Estimated by a model fitted to DFT

ML-HSE06 run on tetragonal strontium titanium trioxide, Sn substituting for Sr neighboring Zr substituting for Ti (remark: shallow levels aren't counted) finished: (+2/0) defect level above the top of the valence band = 2.61 eV
ML-HSE06 run on m-hafnium(IV) oxide, missing O atom neighboring Be at an interstitial site (remark: shallow levels aren't counted) finished: (+2/0) defect level above the top of the valence band = 4.48 eV
ML-predicted HSE06 run on 4H-carborundum (P6_3mc, No. 186), F substituting for Si neighboring Te substituting for Si (remark: shallow levels aren't counted) finished: (+2/+1) defect level above the top of the valence band = 1.28 eV
ML-predicted HSE06 run on α-Al2O3 (R-3c), Be on Al's site next to C on Al's site (remark: shallow levels aren't counted) finished: (+2/+1) defect level above the top of the valence band = 0.84 eV
surrogate HSE06 run on beta-trisilicon tetranitride (P6_3/m, No. 176), B substituting for Si neighboring Zr substituting for Si (remark: shallow levels aren't counted) finished: (-1/-2) defect level above the top of the valence band = 4.94 eV
surrogate HSE06 run on 2H-MoS2 (P63/mmc), interstitial Cu next to interstitial Fe (remark: shallow levels aren't counted) finished: (+2/+1) defect level above the top of the valence band = 0.43 eV
surrogate HSE06 run on α-beryllium monoxide, Ta substituting for Be neighboring a missing Be atom (remark: shallow levels aren't counted) finished: (+2/+1) defect level above the top of the valence band = 0.96 eV
ML-estimated HSE06 run on zinc monoxide, Fe substituting for Zn neighboring S substituting for O (remark: shallow levels aren't counted) finished: (+2/+1) defect level above the top of the valence band = 0.06 eV
ML-predicted HSE06 run on HfSiO4 (I41/amd), Y on Si's site next to interstitial Na (remark: shallow levels aren't counted) finished: (0/-2) defect level above the top of the valence band = 6.55 eV
ML-HSE06 run on aluminium nitride, Ag substituting for Al neighboring Ti substituting for Al (remark: shallow levels aren't counted) finished: (-1/-2) defect level above the top of the valence band = 4.61 eV
surrogate HSE06 run on α-quartz silicon(IV) oxide (P3_221, No. 154), Nb substituting for Si neighboring Li at an interstitial site (remark: shallow levels aren't counted) finished: (+1/0) defect level above the top of the valence band = 4.59 eV
estimated HSE06 run on anatase TiO2 (I41/amd), Sb on Ti's site next to interstitial C (remark: shallow levels aren't counted) finished: (+3/+2) defect level above the top of the valence band = 3.29 eV
ML-predicted HSE06 run on alpha-quartz germanium(IV) oxide, Ga substituting for Ge neighboring P substituting for O (remark: shallow levels aren't counted) finished: (-1/-2) defect level above the top of the valence band = 4.59 eV
ML-estimated HSE06 run on zinc-blende SiGe, Ta substituting for Ge neighboring a missing Si atom, an ordered alloy (remark: shallow levels aren't counted) finished: (-1/-2) defect level above the top of the valence band = 0.83 eV
ML-predicted HSE06 run on cubic yttrium sesquioxide (Ia-3, No. 206), Ge substituting for Y neighboring In substituting for Y (remark: shallow levels aren't counted) finished: (+2/+1) defect level above the top of the valence band = 0.4 eV
estimated HSE06 run on gallium mononitride, Si substituting for Ga neighboring a missing Ga atom (remark: shallow levels aren't counted) finished: (+1/0) defect level above the top of the valence band = 0.96 eV